According to ML-r2SCAN with HSE06 band edges, an oxygen-site vacancy (VO) in orthorhombic Sc2O2BrCl (space group Pmm2) (growth conditions giving the lowest defect formation energy) (remark: further charges may be stable) has a formation energy with Fermi level in mid gap of -0.20 eV. According to ML-r2SCAN+rVV10, a-Zn0.52Al0.3Si0.13Zr0.05O1.33 (remark: a learned potential made the glass) has a density of 4.25 g/cm³.